Approximate values from a learned model for materials that may not exist.

[an ML model of a dielectric-dependent hybrid + SOC] KTaO3/SrHfO3 interface grown on BiScO3(001) (remark: this method failed a lab check): CBM of SrHfO3 relative to KTaO3 = 2.33 eV
[an ML model of a dielectric-dependent hybrid + SOC] AgNbO3/BaSnO3 interface grown on SrTiO3(001) (remark: this method failed a lab check): CBM of BaSnO3 relative to AgNbO3 = 0.23 eV